Estimated by a model fitted to DFT

With surrogate r2SCAN+rVV10, we obtain for AgMg(110) in contact with titanium carbide (001) (rock salt structure) (remark: this method has passed no lab check, and failed one on pairs that react) a work of separation of 1.73 J/m².

Calculations on Im-3m lithium(100)/R-3m barium hexafluorogermanate (01-12) with surrogate r2SCAN+rVV10 (remark: this method failed a lab check: work of separation) yield a work of separation of 1.13 J/m².

Calculations on Fm-3m rhodium(110)/F-43m TiPtSn(110) with surrogate r2SCAN+rVV10 (remark: this method failed a lab check: work of separation) yield a work of separation of 4.16 J/m².

With surrogate r2SCAN+rVV10, we obtain for I41/a BaWO4(001) on Pnma BaH2(100) a work of separation of 0.78 J/m².

Calculations on Pbcn FeAl3Si2(001)/I-4 Cu2ZnGeTe4(001) with surrogate r2SCAN+rVV10 (remark: this method failed a lab check: work of separation) yield a work of separation of 1.87 J/m².

With surrogate r2SCAN+rVV10, we obtain for P-3m1 palladium ditelluride (0001)/Pnma titanium monosilicide (210) a work of separation of 1.31 J/m².

Calculations on I4/mcm Ni2B(101) on Cmcm NiB(110) with surrogate r2SCAN+rVV10 yield a work of separation of 4.17 J/m².

With surrogate r2SCAN+rVV10, we obtain for Pnnm CuSe2(101) on P4/nmm PaAs2(001) a work of separation of 1.07 J/m².

Calculations on sodium(110) in contact with zirconium carbide (110) (rock salt structure) with surrogate r2SCAN+rVV10 (remark: this method has passed no lab check, and failed one on pairs that react) yield a work of separation of 1.42 J/m².

With surrogate r2SCAN+rVV10, we obtain for P4/nmm InBi(001) on Im-3m V(110) a work of separation of 1.96 J/m².

With surrogate r2SCAN+rVV10, we obtain for Pm-3m yttrium hexaboride (110)/Ima2 barium indate (100) (remark: this method failed a lab check: work of separation) a work of separation of 2.3 J/m².

With surrogate r2SCAN+rVV10, we obtain for P6/mmm LaGa2(10-11)/Pm-3m HoHg(110) a work of separation of 1.97 J/m².

With surrogate r2SCAN+rVV10, we obtain for Ni(111) on W2C(101) (ζ-Fe2N structure) (remark: this method has passed no lab check, and failed one on pairs that react) a work of separation of 4.28 J/m².

Calculations on Pmmn chromium sulfide bromide (001)/P-3m1 hafnium disulfide (0001) with surrogate r2SCAN+rVV10 yield a work of separation of 0.19 J/m².

With surrogate r2SCAN+rVV10, we obtain for I4/mmm La2BiO2(103)/P63/mmc neodymium(0001) a work of separation of 1.58 J/m².

With surrogate r2SCAN+rVV10, we obtain for P21/m Nb2Se3(10-1)/Pm-3m SrHg(100) a work of separation of 1.51 J/m².